ML-r²SCAN+rVV10 with HSE06 band edges gives Pnma Mg2SiO4(100) on F-43m VFeSb(110), fit 2 a valence offset (film less substrate) of -3.42 eV.

ML-r2SCAN predicts that V12MoGe3 (space group Pmmm) has a predicted band gap of 0.00 eV.